Machine-learning estimates, not calculations

{"compound": "Pt2Si(112) [I4/mmm]/LaOCl(001) [P4/nmm] stack", "method": "ML-estimated r2SCAN+rVV10", "remark": "this method failed a lab check: work of separation", "ideal work of separation [J m-2]": 0.4}
{"compound": "FeCo(110) [Pm-3m]/ZnSe(111)B [F-43m] stack", "method": "ML-estimated r2SCAN+rVV10", "remark": "this method failed a lab check: work of separation", "ideal work of separation [J m-2]": 1.8}
{"compound": "Nb3Pt(111) [Pm-3n]/HfMo2(100) [Fd-3m] stack", "method": "ML-estimated r2SCAN+rVV10", "ideal work of separation [J m-2]": 4.9}
{"compound": "TiIr3(110) [Pm-3m]/VRh3(100) [Pm-3m] stack", "method": "ML-estimated r2SCAN+rVV10", "ideal work of separation [J m-2]": 5.5}
{"compound": "TaSi2(0001) [P6_422]/HfB2(0001) [P6/mmm] stack", "method": "ML-estimated r2SCAN+rVV10", "ideal work of separation [J m-2]": 5.2}
{"compound": "Ga(100) [Cmce]/Ta5N6(0001) [P6_3/mcm] stack", "method": "ML-estimated r2SCAN+rVV10", "ideal work of separation [J m-2]": 2.3}
{"compound": "ZrSi(001) [Cmcm]/Na(110) [Im-3m] stack", "method": "ML-estimated r2SCAN+rVV10", "ideal work of separation [J m-2]": 1}
{"compound": "HfRu(100) [Pm-3m]/RuO2(100) [P4_2/mnm] stack", "method": "ML-estimated r2SCAN+rVV10", "ideal work of separation [J m-2]": 5.3}